Estimated by a model fitted to DFT

{"compound": "rhombohedral PtTe (0001)/hexagonal WC (10-10) interface", "method": "ML-predicted r²SCAN+rVV10", "ideal work of separation (W_sep) [J/m^2]": 1.16}
{"compound": "P4/mcc TaTe4(110) on Fm-3m Pt(100)", "method": "ML-predicted r²SCAN+rVV10", "ideal work of separation (W_sep) [J/m^2]": 2.08}
{"compound": "hexagonal Pd2Ge (10-10)/cubic Sc3InN (110) interface", "method": "ML-predicted r²SCAN+rVV10", "ideal work of separation (W_sep) [J/m^2]": 2.97}
{"compound": "orthorhombic CrB (010)/orthorhombic Ba5Sb4 (100) interface", "method": "ML-predicted r²SCAN+rVV10", "remark": "this method failed a lab check: work of separation", "ideal work of separation (W_sep) [J/m^2]": 2.18}
{"compound": "AlB2-type ThNi2 (10-11)/orthorhombic V3B4 (112) interface", "method": "ML-predicted r²SCAN+rVV10", "ideal work of separation (W_sep) [J/m^2]": 3.75}
{"compound": "tetragonal Mo3B2 (100)/α2-Ti3Al (10-10) interface", "method": "ML-predicted r²SCAN+rVV10", "ideal work of separation (W_sep) [J/m^2]": 4.85}
{"compound": "cubic YPt3 (110)/rhombohedral SrCN2 (01-12) interface", "method": "ML-predicted r²SCAN+rVV10", "remark": "this method failed a lab check: work of separation", "ideal work of separation (W_sep) [J/m^2]": 1.52}
{"compound": "Fm-3m LaP(100) on P4/nbm BaAl2Te4(100)", "method": "ML-predicted r²SCAN+rVV10", "ideal work of separation (W_sep) [J/m^2]": 0.31}